Ga5C4 (No. 14)
functional: ML-DFT (r2SCAN)
resistivity times mean free path along best axis: 25 ×10⁻¹⁶ Ω m²

Ti2Ag3Cu (No. 166)
functional: ML-DFT (r2SCAN)
spin polarisation at Fermi level: 7 %